ML-r2SCAN meta-GGA predicts that MoCu5 (space group #65) has a states at the Fermi level of 0.49 per eV per atom. ML-r2SCAN meta-GGA predicts that SrCaPtAu (space group #38) has a states at the Fermi level of 0.37 per eV per atom. ML-r2SCAN meta-GGA gives Ti2Nb3C (space group #139) a states at the Fermi level of 1.0 per eV per atom. ML-r2SCAN meta-GGA gives Ni6Rh2Li (space group C2/m) a states at the Fermi level of 0.9 per eV per atom. ML-r2SCAN meta-GGA predicts that TiGaAl4 (space group #1) has a states at the Fermi level of 0.41 per eV per atom. ML-r2SCAN meta-GGA gives Sr3ScTa9V (space group #71) a states at the Fermi level of 1.0 per eV per atom. ML-r2SCAN meta-GGA gives Er2ZrNi2 (space group R-3) a states at the Fermi level of 1.0 per eV per atom. ML-r2SCAN meta-GGA gives BiNiCu3 (space group #62) a states at the Fermi level of 0.42 per eV per atom.